Zn$_{4}$BeS$_{5}$ in I$\bar{4}$, #82, (101) surface by ML-r2SCAN meta-GGA -> ionization potential 6.4 eV
amorphous S-Sb-As (17 at.% Sb and 13 at.% As, balance S) by ML-r²SCAN+D3 (remark: a learned potential made the glass) -> ΔE$_{f}$ -0.1 eV per atom
Ba5GeTe6 in C2/m, Y on Ba's site by ML-r²SCAN+rVV10 with HSE06 band edges (remark: further charges may be stable) -> transition level ε(+1/0) measured from the VBM 2.3 eV
hexagonal tungsten bronze-type AlF$_{3}$, F-site S (S$_\text{F}$) by ML-r²SCAN with HSE06 band edges (remark: further charges may be stable) -> transition level ε(+1/0) measured from the VBM 3.6 eV